Machine-learning estimates, not calculations

Q: What does ML-HSE06 give for substitutional Te on the O site and one F atom in place of a host O atom side by side in rock-salt MgO?
A: The binding energy (positive if they attract) (F_O(+1) + Te_O(+3) → F_O–Te_O(+4)) is -0.69 eV.

Q: What does estimated HSE06 give for substitutional Ga on the Zn sublattice next to a Ge_Zn substitution in wurtzite ZnO (P63mc)?
A: The binding energy (positive if they attract) (between neutral defects) is -0.02 eV.

Task: estimate the ML-HSE06 result for Ga on the O site next to a missing Be atom in wurtzite BeO.
Answer: fixed-charge binding energy (q = 0) 5.18 eV

Task: estimate the estimated HSE06 result for F on O's site next to interstitial C in α-quartz SiO2.
Answer: binding energy of the neutral pair 3.51 eV

Q: What does surrogate HSE06 give for O at a N site next to Ti on the B site in bulk hexagonal BN?
A: The complex binding energy, O_N(+1) + Ti_B(+1) → O_N–Ti_B(+2) is -0.59 eV.

Task: estimate the ML-estimated HSE06 result for a nearest-neighbor pair of a vacant Zr site and Y substituting for Hf in HfZrO4 (Pc) (an ordered alloy).
Answer: binding energy (positive if they attract) (Y_Hf(-1) + v_Zr(0) → Y_Hf–v_Zr(-1)) 0.49 eV

Task: estimate the estimated HSE06 result for a nearest-neighbor pair of interstitial H and interstitial Fe in corundum (Al2O3).
Answer: binding energy at E_F = the valence band's top -1 eV

Task: estimate the estimated r2SCAN result for the 0 state of Si in interstitial configuration in WS2 (bulk 2H).
Answer: rate-limiting migration barrier 0.83 eV

Q: What does ML-estimated HSE06 give for Be on Ga's site next to La on Ga's site in wurtzite GaN?
A: The binding energy (positive if they attract) (Fermi level at the valence band's top) is 1.04 eV.

Q: What does ML-HSE give for a complex of vanadium at an interstitial site and a Cl atom occupying an O lattice site in α-quartz GeO2 (remark: shallow levels aren't counted)?
A: The (+2/+1) double donor level below the conduction band is 1.82 eV.

Task: estimate the ML-estimated HSE06 result for a nearest-neighbor pair of N substituting for P and Be in place of one Ga atom in zinc-blende GaP (F-43m).
Answer: binding energy when E_F lies at mid-gap 0.06 eV

Task: estimate the ML-HSE06 result for one P atom in place of a host Si atom and Pd on the C sublattice on neighbouring sites in 4H-SiC.
Answer: binding energy (positive if they attract) (P_Si(+1) + Pd_C(+1) → P_Si–Pd_C(+2)) 0.1 eV

Task: estimate the ML-predicted r2SCAN result for Mn(Si) diffusing via V(Si) in fluorite-type CoSi2.
Answer: long-range migration barrier 1.98 eV

Task: estimate the ML-predicted r2SCAN result for Zr_Ga bound to a nearest-neighbour Ga vacancy in the 0 charge state in GaSb (F-43m) (zinc-blende).
Answer: activation energy for migration 1.8 eV

Q: What does estimated HSE06 give for substitutional Sn on the Ga sublattice next to interstitial Cu in β-Ga2O3?
A: The pair binding energy (Sn_Ga(+1) + Cu_i(+1) → Sn_Ga–Cu_i(+2)) is -0.37 eV.

Q: What does surrogate HSE06 give for Si on O's site next to Ti on In's site in bixbyite In2O3 (Ia-3)?
A: The binding energy of the pair in charge state +1 is 0.68 eV.

Q: What does estimated HSE06 give for the As_N-Ge_Si pair in beta-Si3N4 (P63/m)?
A: The binding energy at E_F = mid-gap is 0.27 eV.

Q: What does ML-estimated HSE06 give for the Sn_Al substitutional defect with the Ti_Al substitutional defect as its nearest neighbour in wurtzite AlN?
A: The complex binding energy for total charge -2 is 0.23 eV.

Q: What does ML-estimated HSE06 give for Li on Hf's site next to interstitial H in m-HfO2 (remark: shallow levels aren't counted)?
A: The ε(+1/0) − E_V is 0.77 eV.

Task: estimate the ML-predicted HSE06 result for Cl occupying one As site with K substituting for Ga as its nearest neighbour in CuAu-type InGaAs2 (an ordered alloy).
Answer: binding energy (positive if they attract) (Fermi level at the valence band's top) 1.34 eV

Q: What does ML-estimated HSE06 give for a single I atom replacing Si paired with Te occupying one Si site at nearest-neighbour distance in diamond cubic Si?
A: The association energy for I_Si(0) + Te_Si(0) → I_Si–Te_Si(0) is 1.54 eV.

Task: estimate the ML-HSE06 result for Ca substituting for Mo paired with a single Mn atom replacing Mo at nearest-neighbour distance in 2H-MoS2 (remark: shallow levels aren't counted).
Answer: thermodynamic charge transition level (-1/-2) from the valence band 1.28 eV

Q: What does ML-HSE06 give for the Al-on-W substitution directly beside Cr at an interstitial site in bulk 2H-WSe2?
A: The charge-conserving binding energy for Al_W(-2) + Cr_i(+2) → Al_W–Cr_i(0) is 2.12 eV.

Q: What does ML-predicted HSE06 give for a complex of arsenic on the oxygen site and substitutional cadmium on the tin sublattice in tetragonal SnO?
A: The binding energy of the complex formed via As_O(-1) + Cd_Sn(0) + 2 h⁺ → As_O–Cd_Sn(+1) is 0.72 eV.